Neural-network predictions for known or invented materials.

ML-HSE06 run on MgUTeSeS8 [I4mm] finished: estimated VBM–CBM gap = 1.7 eV
ML-G0W0 with spin-orbit coupling run on K4CaLaSbTe2Se [P3m1] finished: estimated VBM–CBM gap = 2.0 eV
ML-HSE06 run on Rb2GeSi6O15 [P-3] finished: estimated VBM–CBM gap = 6.7 eV
ML-HSE06 run on Na4BiInO6 [C2] finished: estimated VBM–CBM gap = 3.0 eV
ML-HSE06 run on CaCdZn2O4 [I-42m] finished: estimated VBM–CBM gap = 2.6 eV
ML-HSE06 run on Na3CaRh3O8 [R-3m] finished: estimated VBM–CBM gap = 0.4 eV
ML-HSE06 with spin-orbit coupling run on Rb2CuAlP2 [Ibam] finished: estimated VBM–CBM gap = 1.5 eV
ML-HSE06 run on CuNiP2O7 [C2] finished: estimated VBM–CBM gap = 3.6 eV